# A fitted model's guesses for known or invented materials

formula & symmetry & system & method & remark & result \\
\hline
HgZn$_{2}$Si$_{3}$As$_{6}$ & Pna2$_{1}$, #33 & - & ML-DD-RSH-CAM with r2SCAN's spin-orbit coupling & - & predicted VBM–CBM gap 1.61 eV \\
crystalline NbInC$_{2}$ on an Al$_{2}$O$_{3}$ substrate & - & - & ML-r2SCAN & a learned potential made the glass; this method failed a lab check & metal gate effective work function 4.07 eV \\
amorphous Zn48Sr44Mg8 oxide & - & - & ML-r2SCAN+rVV10 & a learned potential made the glass & mass per unit volume 4.81 g cm⁻³ \\
Be15ReS16 & I-43m & - & ML-r2SCAN & - & formation energy per atom -1.07 eV/atom \\
Ta-Al-Si-O glass (cation ratio Ta:Al:Si = 67:24:9) & - & - & ML-r2SCAN with HSE06's shift & a learned potential made the glass; this method failed a lab check & predicted Tauc-plot optical bandgap 4.82 eV \\
PtAs$_{2}$(100) grown on LaGaO$_{3}$(110) & - & - & ML-r2SCAN+rVV10 with HSE06 band edges & - & valence band offset E$_{v}$(PtAs$_{2}$) − E$_{v}$(LaGaO$_{3}$) 2.86 eV \\
Ga$_{4}$Rh$_{2}$O$_{9}$ & P6$_{3}$/mcm, #193 & - & ML-r2SCAN & - & average lattice thermal conductivity κ$_{L}$ at room temperature without isotope scattering (Boltzmann transport equation, r2SCAN) 18.1 W/m-K \\
GeTe$_{2}$S$_{6}$ & C2/m, #12 & - & ML-r2SCAN+rVV10 & - & effective mass of a hole (m*$_{h}$) 0.79 m_0 \\
amorphous Ge42Sb18Se40 & - & - & ML-r2SCAN+rVV10 & a learned potential made the glass & per-atom formation energy -0.05 eV/atom \\
Ir(100) contact to 1L-MoSSe (S side down) & - & - & ML-r2SCAN+rVV10 & - & unrelaxed work of separation W$_{sep}$ 1.89 J/m² \\
V3Ni4Mo6Pd2Se12 & I4/mmm & (102) surface & ML-r2SCAN & - & workfunction 4.75 eV \\
TiGa$_{2}$Al & P$\bar{3}$m1, #164 & - & ML-PBEsol & - & electron-phonon resistivity at 300 K 17.6 μΩ·cm \\
Pd5InS & P4/mmm & - & ML-r2SCAN+rVV10, from the Fermi surface & - & mean free-carrier plasma frequency ω$_{pl}$ 3.41 eV \\
Mg6TiO8 & Fm-3m & Al on Ti's site, in the growth that favours it most & ML-r2SCAN with HSE06 band edges & further charges may be stable & midgap formation energy 0.03 eV \\
Y$_{12}$VZn$_{9}$Pd$_{15}$ & Amm2, #38 & (011) slab & ML-r2SCAN & - & workfunction 3.42 eV \\
Sr2CdSnIrF14 & I-42d & - & ML-r2SCAN & - & bulk modulus B 50.8 GPa \\
Ca$_{3}$HfZr$_{2}$N$_{6}$ & C2/m, #12 & substitutional Ba on the Ca site & ML-HSE06 & further charges may be stable & (+/0) thermodynamic transition level above the valence band edge 0.01 eV \\
Si$_{27.5}$Al$_{6.8}$Mg$_{5.9}$B$_{5}$O$_{7.7}$N$_{47.2}$ glass & - & - & ML-r2SCAN+rVV10 & a learned potential made the glass & mass per unit volume 2.93 g cm⁻³ \\
YMnCoC$_{2}$ & P3m1, #156 & - & ML-r2SCAN & - & rigidity modulus 90 GPa \\
In0.125Al0.875N/Al0.5625Ga0.4375N on Al0.1875Ga0.8125N(0001) & - & - & ML-HSE06+SOC & this method failed a lab check & conduction band offset E$_{c}$(Al$_{0.5625}$Ga$_{0.4375}$N) − E$_{c}$(In$_{0.125}$Al$_{0.875}$N) 0.05 eV \\
Sr$_{2}$InNbO$_{6}$ & P2$_{1}$/c, #14 & substitutional Dy on the Sr site & ML-r2SCAN with HSE06 band edges & further charges may be stable; 4f levels left out & (+/0) thermodynamic transition level above the valence band edge 4.39 eV \\
La$_{3}$Cd$_{3}$RhAl$_{2}$ & P$\bar{6}$2m, #189 & - & ML-r2SCAN & - & ω$_{p}$ 2.84 eV \\
Mg$_{2}$BeSi$_{3}$Ni$_{3}$ & R3m, #160 & - & ML-r2SCAN & - & bulk modulus B 128 GPa \\
PdInTe & P2$_{1}$3, #198 & - & ML-r2SCAN & - & electron-phonon resistivity at 300 K 46 μΩ·cm \\
SrCl$_{2}$ & Ibam, #72 & (010) slab & ML-r2SCAN+rVV10 & - & E$_{surf}$ 0.35 J/m² \\
Ti(0001)–paratellurite-structured TeO$_{2}$(100) interface & - & - & ML-r2SCAN+rVV10 with HSE06 band edges & - & barrier height Φ$_{Bn}$ 1.69 eV \\
AgCaRuO4 & C2/m & at 300 K & ML-r2SCAN & - & phonon thermal conductivity of the isotopically pure crystal 2.05 W/m-K \\
Nb(110)–X1 oxyorthosilicate-structured La$_{2}$SiO$_{5}$(100) interface & - & - & ML-r2SCAN+rVV10 with HSE06 band edges & - & barrier height Φ$_{Bn}$ 1.80 eV \\
Na$_{5}$Hg$_{2}$ & Ibam, #72 & - & ML-r2SCAN & - & bulk modulus B 15.0 GPa \\
TiN(100) contact to 1L-MoS$_{2}$ & - & - & ML-r2SCAN+rVV10 with HSE06 band edges & this method failed a lab check & barrier height Φ$_{Bn}$ 0.13 eV \\
Al$_{2}$(TeO$_{4}$)$_{3}$ & Pbcn, #60 & - & ML-HSE06 & without LO-TO splitting & highest phonon wavenumber at q = 0 (without LO–TO splitting) 941 cm⁻¹ \\
IrPdAs & P-62m & Ir and Pd on each other's sites, charge: 0 & ML-r2SCAN & - & formation energy of a pair of neighbouring anti-site defects 0.68 eV \\